{"compound": "Pt4Cu2GeSi", "space_group": "P-62m", "method": "ML-r2SCAN", "bulk elastic modulus [GPa]": 199}